Machine-learning estimates, not calculations

monoclinic HfO2 [P21/c], Y on the Hf sublattice and the In-on-Hf substitution on neighbouring sites | ML-HSE06 (remark: shallow levels aren't counted) | transition level above valence band (+1/0): 0.28 eV
zincite (ZnO), extra Co atom between lattice sites and a single Ga atom replacing Zn on neighbouring sites | ML-estimated HSE06 (remark: shallow levels aren't counted) | +3/+2 level, VBM-referenced: 0.74 eV
4H-SiC, P_Si-Cr_i complex | ML-predicted HSE06 (remark: shallow levels aren't counted) | transition level above valence band (+1/0): 2.48 eV
monoclinic ZrO2, one Sr atom in place of a host Zr atom with Co at an interstitial site as its nearest neighbour | surrogate HSE06 (remark: shallow levels aren't counted) | ε(+1/0) − E_V: 1.7 eV
wurtzite GaN, niobium at a gallium site next to a chlorine atom at an interstitial site | ML-predicted HSE06 (remark: shallow levels aren't counted) | +1/0 level relative to the VBM: 2.47 eV
cubic BAs, F on As's site next to Na on B's site | ML-predicted HSE06 (remark: shallow levels aren't counted) | ε(-1/-2) referenced to the valence band edge: 1.62 eV
hexagonal La2O3 [P-3m1], nearest-neighbour configuration of Fe on the La sublattice and one Mn atom in an interstitial position | ML-estimated HSE06 (remark: shallow levels aren't counted) | +6/+5 thermodynamic level (from VBM): 0.52 eV
HfZrO4 [Pc], Fe on Hf's site next to W on Hf's site, an ordered alloy | ML-estimated HSE06 (remark: shallow levels aren't counted) | position of the -1/-2 level above the VBM: 3.86 eV